Surrogate-model predictions

[estimated HSE06] crystalline InGaZnO4, with Ga and Zn ordered in rows, Ge_Ga substitutional defect with the Sr-on-In substitution as its nearest neighbour: charge-neutral pair binding energy = 2.87 eV
[ML-HSE06] rock-salt MgO, substitutional Cd on the Mg site paired with Zn at a site normally held by Mg at nearest-neighbour distance: pair binding energy for a Fermi level at mid-gap = 0.09 eV
[ML-HSE06] β-Ga2O3, Ca on Ga's site next to a vacancy of Ga: neutral-state association energy = 1.84 eV
[ML-predicted r2SCAN] LaAlO3, Hf(i)^+2, rhombohedral: diffusion barrier = 1.79 eV